Properties predicted by machine learning for known or invented materials (not calculations)

## triclinic Co4In(0 1 0) (P-1)
ML-RPBE results
vacuum work function: 4.28 eV

## Ta3AlC2(0001) [P63/mmc] on a calcium hydride iodide (001) [P4/nmm] substrate
ML-r2SCAN+rVV10 results
remark: this method failed a lab check
ideal work of separation (W_sep): 0.65 J m⁻²

## In0.4375Ga0.5625As/In0.1875Al0.8125As0.75Sb0.25 on InP(110)
ML-HSE06 + spin-orbit coupling results
remark: this method failed a lab check
E_v(In0.4375Ga0.5625As) - E_v(In0.1875Al0.8125As0.75Sb0.25): 0.13 eV

## two-layer BiSbTe3 slab
ML-r2SCAN+rVV10 results
remark: this method failed a lab check
work of adhesion (W_ad): 0.308 J m⁻²

## amorphous Sb13As13Se45Te29
ML-r2SCAN+D3 results
remark: a learned potential made the glass
predicted bandgap without tail states: 1.14 eV

## rhombohedral RbIn2TcAg6H2Br24 (R-3m)
ML-r2SCAN+rVV10 results
bulk modulus: 19.1 GPa

## interface of KTa0.5Nb0.5O3 with strontium zirconate, (001) orientation, at the in-plane lattice constant of CaTiO3
an ML model of a dielectric-dependent hybrid + spin-orbit coupling results
remark: this method failed a lab check
E_c(SrZrO3) - E_c(KTa0.5Nb0.5O3): 2.29 eV

## amorphous In0.9Pb0.1O1.45
ML-r2SCAN+rVV10 results
remark: a learned potential made the glass
E-modulus: 94 GPa

## monoclinic Pt2Br3F5 (P2/c)
ML-r2SCAN+rVV10 results
predicted band-gap energy: 1.25 eV

## orthorhombic MgSe (magnesium selenide) (Pmmn)
ML-HSE06 results
ion-clamped dielectric constant: 4.06

## orthorhombic BeSiN2 (beryllium silicon nitride) (Pna21), antisite nitrogen on the silicon sublattice (N_Si)
ML-r2SCAN with HSE06 band edges results
remark: further charges may be stable
charge-state transition level (+/0) referenced to the VBM: 2.60 eV

## cubic HfIr2Mn(1 0 0) (Fm-3m)
ML-r²SCAN results
γ_surf: 2.51 J m⁻²

## orthorhombic Pd4Pt2Mg2Sb(1 1 0) (Cmmm)
ML-r²SCAN results
vacuum work function: 4.32 eV

## Ti2GaC(10-10) [P63/mmc] on a LaMg3(110) [Fm-3m] substrate, coincidence cell 3
ML-r2SCAN+rVV10 results
remark: this method failed a lab check
ideal work of separation (W_sep): 1.92 J m⁻²

## R-3m YOF(01-12) on F-43m BP(111)A, fit 2
ML-r2SCAN+rVV10 results
remark: this method failed a lab check
ideal work of separation (W_sep): 0.97 J m⁻²

## rhombohedral Fe9Ag7Cl4O15 (R-3m)
ML-r2SCAN+U and HSE06 results
ion-clamped dielectric constant: 5.34